Estimates, from a fitted model

# ML-estimated thermal conductivity [W/(m K)]
KBaBi intermetallic is 1.07
CoMnYLaO$_6$ is 2.27
Fe0.95Ge0.05S is 3.83
scandium ytterbium titanium oxide Sc$_{0.76}$Yb$_{1.24}$Ti$_2$O$_7$ is 2.29
ZrS$_{0.75}$Te$_{0.25}$Se is 3.23
Lu$_2$Nd$_2$Yb$_2$Ge$_6$O$_{21}$ (C2/m) is 3.52
zirconium yttrium oxide Zr$_{0.94}$Y$_{0.06}$O$_{1.926}$ is 4.26
FeSe$_{0.93}$S$_{0.07}$ is 3.47